ML-r2SCAN+rVV10 predicts that tetragonal OGe5Se4 [I4/m, tetragonal] has a magnetization M of 0.000 Bohr magnetons per atom.